Estimated by a model fitted to DFT

crystal & functional & interface separation energy [J m⁻²] \\
\hline
AlB2-type ytterbium disilicide (11-20)/orthorhombic scandium monogermanide (001) junction & ML-r2SCAN+rVV10 & 1.57 \\